Estimates from a network trained on simulations for real and hypothetical materials:

| Compound | Space group | Method | Hole eff. mass [m0] |
|---|---|---|---|
| CuRb₃Se₂ | R-3c | ML-r²SCAN | 11.0 |
| La₄O₃₅Ti₁₀Y₆ | P-1 | ML-r²SCAN | 4.1 |
| GdKO₈Se₂ | P-3m1 | ML-r²SCAN | 6.3 |
| Ge₃S₁₄Y₆ | P3 | ML-r²SCAN+rVV10 | 4.1 |
| Na₂PRb | Pmmn | ML-r²SCAN | 1.24 |
| CaO₁₀TeTiZn₄ | Pnma | ML-r²SCAN | 2.92 |
| Cs₃Fe₂H₉ | R-3c | ML-r²SCAN+rVV10 | 31.2 |
| AtNbO₆ | P2₁/m | ML-r²SCAN | 2.95 |
| Br₂ClH₁₂N₁₅O₆ | P-1 | ML-r²SCAN+rVV10 | 10.2 |
| Hf₅K₄O₁₂ | P-3m1 | ML-r²SCAN | 2.10 |
| BaZr(BO3)2 | P21/m | ML-r²SCAN+U | 2.67 |
| Zn2SiO4 | I-42d | ML-r²SCAN | 4.3 |
| Cl₆MgMoRb | P312 | ML-r²SCAN+U+rVV10 | 10.5 |
| Cd₂Ga₂Mg₃S₂Te₆ | P-3m1 | ML-r²SCAN+rVV10 | 0.80 |
| InLiO₁₀Rh₄Ti | F-43m | ML-r²SCAN | 5.3 |
| Pr2TeF4 | C2 | ML-r²SCAN+rVV10 | 0.99 |